Estimated by a model fitted to DFT

According to ML-predicted r2SCAN+rVV10, Pm-3n V3Si(100) on Pm-3m BaSnO3(100) (remark: this method failed a lab check: work of separation) has an ideal work of separation (W_sep) of 2.8 J m⁻².
According to ML-predicted r2SCAN+rVV10, ZrH2(112) (I4/mmm) deposited on TaO2(100) (P4_2/mnm) has an ideal work of separation (W_sep) of 1.8 J m⁻².
According to ML-predicted r2SCAN+rVV10, NbN(100) (Fm-3m) deposited on Cu2HgSiTe4(001) (I-42m) (remark: this method failed a lab check: work of separation) has an ideal work of separation (W_sep) of 1.1 J m⁻².
At the ML-predicted r2SCAN+rVV10 level, Nb3Pt(100) (Pm-3n) deposited on MoN(10-10) (P6_3mc) shows an ideal work of separation (W_sep) of 4.2 J m⁻².
At the ML-predicted r2SCAN+rVV10 level, V3B4(001) (Immm) deposited on NbAs(103) (I4_1md) shows an ideal work of separation (W_sep) of 3.6 J m⁻².
According to ML-predicted r2SCAN+rVV10, CaGeN2(001) (I-42d) deposited on Cu2ZnSnS4(100) (I-4) has an ideal work of separation (W_sep) of 1.6 J m⁻².
At the ML-predicted r2SCAN+rVV10 level, TaB(001) (Cmcm) deposited on Mo(100) (Im-3m) shows an ideal work of separation (W_sep) of 5.7 J m⁻².
According to ML-predicted r2SCAN+rVV10, Nb(110) on top of B-terminated aluminium diboride-structured HfB2(0001) (remark: this method has passed no lab check, and failed one on pairs that react) has a separation work of 6.9 J m⁻².